# Predictions of a model fitted to DFT (not simulated directly)

When amorphous Nb22Sb23S55 is calculated with ML-r²SCAN+rVV10 (remark: a learned potential made the glass), the material density is 4.34 g/cm³.
We ran ML-r²SCAN+rVV10 on amorphous Zr53Y41Ba6 oxide (remark: a learned potential made the glass) and found that its material density is 5.34 g/cm³.
When amorphous Zr48N42Ge10 is calculated with ML-r2SCAN (remark: a learned potential made the glass), the material density is 6.26 g/cm³.
When a-Si0.55K0.31Li0.08B0.06O1.385 is calculated with ML-r²SCAN+rVV10 (remark: a learned potential made the glass), the material density is 2.24 g/cm³.
When a-B0.6Mg0.29Ca0.06Si0.05O1.35 is calculated with ML-r²SCAN+rVV10 (remark: a learned potential made the glass), the material density is 2.43 g/cm³.
We ran ML-r²SCAN+rVV10 on a-Al0.42Sn0.32Zn0.26O1.53 (remark: a learned potential made the glass) and found that its material density is 5.08 g/cm³.
We ran ML-r²SCAN+rVV10 on a-Hf0.59Al0.33Si0.08O1.835 (remark: a learned potential made the glass) and found that its material density is 7.24 g/cm³.
We ran ML-r²SCAN+rVV10 on amorphous Al29Sb28In28Ge15 oxide (remark: a learned potential made the glass) and found that its material density is 5.38 g/cm³.
When amorphous La91Te9 oxide is calculated with ML-r²SCAN+rVV10 (remark: a learned potential made the glass), the material density is 6.14 g/cm³.
We ran ML-r²SCAN+rVV10 on amorphous silicon aluminum zirconium oxynitride (Al/(Si+Al+Zr) = 0.29, Zr/(Si+Al+Zr) = 0.11, N/(N+O) = 0.44) (remark: a learned potential made the glass) and found that its material density is 3.21 g/cm³.
When a-Zr0.62La0.26W0.12O1.99 is calculated with ML-r²SCAN+rVV10 (remark: a learned potential made the glass), the material density is 5.92 g/cm³.
We ran ML-r²SCAN+rVV10 on a-B0.63Y0.37O1.5 (remark: a learned potential made the glass) and found that its material density is 3.61 g/cm³.
We ran ML-r²SCAN+rVV10 on amorphous lanthanum phosphorus oxynitride (P/(La+P) = 0.31, N/(N+O) = 0.39) (remark: a learned potential made the glass) and found that its material density is 5.58 g/cm³.
When a-In0.18Ge0.22Te0.6 is calculated with ML-r²SCAN+rVV10 (remark: a learned potential made the glass), the material density is 5.62 g/cm³.
We ran ML-r²SCAN+rVV10 on amorphous Ge56W15Se15Te14 (remark: a learned potential made the glass) and found that its material density is 6.45 g/cm³.
We ran ML-r²SCAN+rVV10 on a-Sn0.1Ge0.22Si0.15Te0.53 (remark: a learned potential made the glass) and found that its material density is 5.15 g/cm³.
When amorphous Si62B21Al17 oxynitride with 5% N is calculated with ML-r²SCAN+rVV10 (remark: a learned potential made the glass), the material density is 2.24 g/cm³.
When amorphous Si68Cu14W10Ca8 oxide is calculated with ML-r²SCAN+rVV10 (remark: a learned potential made the glass), the material density is 3.07 g/cm³.
We ran ML-r²SCAN+rVV10 on amorphous Sb12Ti54S34 (remark: a learned potential made the glass) and found that its material density is 4.66 g/cm³.
We ran ML-r²SCAN+rVV10 on a-Si0.68Ca0.32O1.68 (remark: a learned potential made the glass) and found that its material density is 2.61 g/cm³.
We ran ML-r²SCAN+rVV10 on amorphous Ge35In24S31Te10 (remark: a learned potential made the glass) and found that its material density is 4.95 g/cm³.
When a-Al0.95Ta0.05O1.55 is calculated with ML-r²SCAN+rVV10 (remark: a learned potential made the glass), the material density is 3.58 g/cm³.
We ran ML-r2SCAN on amorphous Zr87Si13 (remark: a learned potential made the glass) and found that its material density is 6.30 g/cm³.
We ran ML-r²SCAN+rVV10 on amorphous Cu54Hf41Si5 oxide (remark: a learned potential made the glass) and found that its material density is 7.56 g/cm³.